Rough figures, taken from calculations and perturbed at random

Formula; System; Functional; -1/-2 level, VBM-referenced [eV]
monoclinic HfO2; nearest-neighbor pair of titanium substituting for hafnium and a nitrogen atom occupying an oxygen site; approximate HSE06; 4.18